Formula & Symmetry & Method & Result \\
\hline
Co$_{3}$TcC$_{2}$ & P6$_{3}$/mmc & ML-r2SCAN meta-GGA & energy of cohesion 5.69 eV atom⁻¹ \\
La$_{3}$Co$_{4}$Al$_{4}$ & I$\bar{4}$3m & ML-r2SCAN meta-GGA & imaginary part of the interband dielectric function at 1 eV 34.1 \\
FePa2Se6 & Cm & ML-r2SCAN+rVV10 & zero-point vibrational energy (ZPVE) 24.8 meV per atom \\
LaAg$_{3}$Se$_{3}$ & R$\bar{3}$ & ML-r2SCAN shifted to the HSE06 gap & refractive index n (λ → ∞) 2.80 \\
As$_{4}$Ir$_{2}$S$_{5}$ & Pca2$_{1}$ & ML-r2SCAN meta-GGA & largest energy harvesting figure of merit e$_{31}$,f²/ε 0.30 GPa \\
Tl$_{3}$AsPbF$_{10}$ & Pbam & ML-r2SCAN meta-GGA & cohesive energy E$_{c}$ including the spin-orbit interaction 3.40 eV atom⁻¹ \\
MgInErS$_{4}$ & Imma & ML-r2SCAN shifted to the HSE06 gap & limiting efficiency of a 0.5-micrometre-thick solar cell based on the direct absorption spectrum 17.8 % \\
UBi$_{2}$O$_{6}$ & I4$_{1}$/acd & ML-r2SCAN+rVV10 & longitudinal wave velocity 3.94 km/s \\
Y6GeO3Se2 & P2221 & ML-r2SCAN+rVV10 & transverse sound velocity 3.05 km/s \\
ErTa6B6C7 & P4/mbm & ML-r2SCAN meta-GGA & reflectance at the dip 41.3 % \\
BeB$_{7}$ & Imma & ML-r2SCAN meta-GGA & estimated direct-gap volume deformation potential a$_{V}$ 1.04 eV \\
Zr$_{2}$HfPtN & P4/mmm & ML-r2SCAN meta-GGA & resistivity scaling figure of merit ρλ for the best axis 13.2 ×10⁻¹⁶ Ω m² \\
LuGa$_{2}$In & Fm$\bar{3}$m & ML-r2SCAN meta-GGA & modulus of hydrostatic compression 70 GPa \\
Pd$_{14}$InMg & P4/mmm & ML-r2SCAN meta-GGA & theoretical density 11.1 g/cm³ \\
Cr$_{2}$WCo & P4/mmm & ML-r2SCAN meta-GGA & energy of the lowest non-ferromagnetic order relative to the ferromagnetic state 6 meV per magnetic atom \\
Sr$_{6}$Al$_{3}$ZnPd$_{6}$Pt$_{2}$ & Ibam & ML-r2SCAN meta-GGA & ρ·λ 24.7 ×10⁻¹⁶ Ω m² \\